Surrogate-model predictions

compound  symmetry  case  method  remark  result
wurtzite AlN  P63mc  W on Al's site next to a vacancy of Al  surrogate HSE06  shallow levels aren't counted  (0/-) CTL above the VBM 2.97 eV
α-germanium  -  (N(Ge) + Ta(Ge)) complex  ML-predicted HSE06  -  binding energy of the complex (positive = bound) for E_F at midgap 1.37 eV